Machine-learning estimates, not calculations

cubic TiIr3(110) deposited on C15 MgCu2(100) by ML-predicted r²SCAN+rVV10 => ideal work of separation (W_sep) 3.92 J/m^2
L21 Co2MnSn(110) deposited on orthorhombic RbO(011) by ML-predicted r²SCAN+rVV10 (remark: this method failed a lab check: work of separation) => ideal work of separation (W_sep) 0.48 J/m^2
monoclinic NbSb2(001) deposited on WC-type MoP(0001) by ML-predicted r²SCAN+rVV10 => ideal work of separation (W_sep) 3.96 J/m^2
orthorhombic KCuO2(010) deposited on rhombohedral MoS2(0001) by ML-predicted r²SCAN+rVV10 => ideal work of separation (W_sep) 0.22 J/m^2
P6/mmm VB2(10-12) on I4/mmm Rb2HgO2(110) by ML-predicted r²SCAN+rVV10 (remark: this method failed a lab check: work of separation) => ideal work of separation (W_sep) 2.88 J/m^2
cubic CaS(100) deposited on chalcopyrite-type CuPN2(101) by ML-predicted r²SCAN+rVV10 => ideal work of separation (W_sep) 1.29 J/m^2
Be(0001) on top of rock salt-type LiCl(110) by ML-predicted r²SCAN+rVV10 (remark: this method failed a lab check: a work of adhesion's change between two substrates) => separation work 0.31 J/m^2
Fm-3m Pt(110) on R-3 MnTiO3(01-12) by ML-predicted r²SCAN+rVV10 (remark: this method failed a lab check: work of separation) => ideal work of separation (W_sep) 1.71 J/m^2
P-6m2 ZrTe(10-10) on Pna21 ZnCl2(100) by ML-predicted r²SCAN+rVV10 (remark: this method failed a lab check: work of separation) => ideal work of separation (W_sep) 0.35 J/m^2
rhombohedral CuAlO2(01-12) deposited on rhombohedral MoS2(0001) by ML-predicted r²SCAN+rVV10 => ideal work of separation (W_sep) 0.48 J/m^2
rhombohedral KYS2(10-14) deposited on orthorhombic OsP2(101) by ML-predicted r²SCAN+rVV10 => ideal work of separation (W_sep) 0.92 J/m^2
D03 Fe3Si(111) deposited on anti-ThCr2Si2-type Gd2BiO2(101) by ML-predicted r²SCAN+rVV10 => ideal work of separation (W_sep) 2.44 J/m^2
fcc Rh(110) deposited on tetragonal TlInSe2(100) by ML-predicted r²SCAN+rVV10 (remark: this method failed a lab check: work of separation) => ideal work of separation (W_sep) 1.8 J/m^2
rock-salt HgPo(110) deposited on fcc Au(111) by ML-predicted r²SCAN+rVV10 => ideal work of separation (W_sep) 1.45 J/m^2
orthorhombic ZrGe2(010) deposited on tetragonal Sn(100) by ML-predicted r²SCAN+rVV10 => ideal work of separation (W_sep) 1.77 J/m^2
Cmcm BaPd(010) on F-43m ErAuSn(110) by ML-predicted r²SCAN+rVV10 (remark: this method failed a lab check: work of separation) => ideal work of separation (W_sep) 1.51 J/m^2
rhombohedral CdCN2(01-12) deposited on cubic PbTe(100) by ML-predicted r²SCAN+rVV10 => ideal work of separation (W_sep) 0.39 J/m^2
monoclinic Ir4Si5(001) deposited on orthorhombic Ag3Sn(100) by ML-predicted r²SCAN+rVV10 => ideal work of separation (W_sep) 2.16 J/m^2
cubic Laves phase PrPt2(110) deposited on C-type Gd2O3(110) by ML-predicted r²SCAN+rVV10 (remark: this method failed a lab check: work of separation) => ideal work of separation (W_sep) 1.93 J/m^2
orthorhombic LaYO3(001) deposited on rhombohedral CuAlO2(01-12) by ML-predicted r²SCAN+rVV10 => ideal work of separation (W_sep) 1.68 J/m^2
fluorite-type NiSi2(110) deposited on bcc Mo(100) by ML-predicted r²SCAN+rVV10 => ideal work of separation (W_sep) 4.32 J/m^2
tetragonal Mo5Si3(101) deposited on tetragonal CoPt(001) by ML-predicted r²SCAN+rVV10 => ideal work of separation (W_sep) 4.43 J/m^2
β′-TaRu(111) deposited on hexagonal Hf3Al3C5(0001) by ML-predicted r²SCAN+rVV10 => ideal work of separation (W_sep) 3.65 J/m^2
Pd(111) on top of rock salt-type KBr(110) by ML-predicted r²SCAN+rVV10 (remark: this method failed a lab check: a work of adhesion's change between two substrates) => separation work 0.63 J/m^2
Pt(111) on top of B-terminated CuAl2-type W2B(001) by ML-predicted r²SCAN+rVV10 (remark: this method has passed no lab check, and failed one on pairs that react) => separation work 4.5 J/m^2
Cu(001) on top of TaN(10−11) (ε-TaN type) by ML-predicted r²SCAN+rVV10 (remark: this method has passed no lab check, and failed one on pairs that react) => separation work 2.85 J/m^2
orthorhombic W2C(101) deposited on rhombohedral RbSmO2(0001) by ML-predicted r²SCAN+rVV10 (remark: this method failed a lab check: work of separation) => ideal work of separation (W_sep) 0.67 J/m^2
tetragonal MnIr(110) deposited on trigonal PtS2(0001) by ML-predicted r²SCAN+rVV10 (remark: this method failed a lab check: work of separation) => ideal work of separation (W_sep) 1.86 J/m^2
hexagonal MoTe2(0001) deposited on monoclinic HfZrO4(001) [ferroelectric hafnia (100)] by ML-predicted r²SCAN+rVV10 => ideal work of separation (W_sep) 0.37 J/m^2
monoclinic CoGe(001) deposited on cubic GaAs(100) by ML-predicted r²SCAN+rVV10 (remark: this method failed a lab check: work of separation) => ideal work of separation (W_sep) 2.67 J/m^2
cubic OsSi(110) deposited on α-BiTaO4(110) by ML-predicted r²SCAN+rVV10 => ideal work of separation (W_sep) 2.02 J/m^2
orthorhombic LaCrO3(001) deposited on cubic AlP(110) by ML-predicted r²SCAN+rVV10 => ideal work of separation (W_sep) 2.16 J/m^2